Source of all values: a machine-learned model estimating the named method's output, not calculations or measurements. Some random noise has been added.

For a B–Re defect pair (B_i–Re_Ge) in diamond-cubic germanium (Fd-3m), the surrogate HSE06 hybrid DFT binding energy of the complex (neutral pair from neutral constituents, energy cost of separating the pair) is about 2.5 eV.
Estimated interstitial trapping energy for the defect in Ge made by adding interstitial sulfur to the dopant-decorated vacancy Si3V (remark: all defects neutral) (surrogate HSE06 hybrid DFT): 3.71 eV.
Using surrogate HSE06 hybrid DFT, we find that the binding energy (positive if they attract) (between neutral defects) for Cl in an interstitial position paired with N in an interstitial position in diamond-cubic Ge is 1.18 eV.
The surrogate HSE06 hybrid DFT number for the trapping energy (energy released when the neutral cluster binds one more neutral interstitial) of the S3V cluster in diamond-cubic Ge (Fd-3m) with interstitial zinc attached is 2.7 eV.
Checked the surrogate HSE06 hybrid DFT attachment energy (one extra neutral interstitial joining a neutral cluster, positive if bound) for germanium containing a single platinum interstitial attached to a complex of one vacancy and four P on adjoining lattice sites and got 3.84 eV.
The entry for an As–Sr defect pair (As_Ge–Sr_Ge) in germanium records the surrogate HSE06 hybrid DFT association energy (neutral pair from neutral constituents, positive means attraction) as 1.92 eV.
In surrogate HSE06 hybrid DFT, the binding energy (positive if they attract) (between neutral defects) associated with a H-for-Si substitution complexed with a Sn-for-Ge substitution in zinc-blende SiGe (F-43m, ordered arrangement of the alloy atoms) is about 0.9 eV.
The surrogate HSE06 hybrid DFT result for the incremental interstitial binding energy of molybdenum at an interstitial site bound to a vacancy decorated with two Ga on adjacent substitutional sites in diamond cubic Si (Fd3̄m) (remark: all defects neutral) is about 1.7 eV.
In the case of the defect in silicon made by adding an extra boron atom between lattice sites to the vacancy-centred Sb4V cluster (remark: all defects neutral), the interstitial trapping energy from surrogate HSE06 hybrid DFT is 3.6 eV.
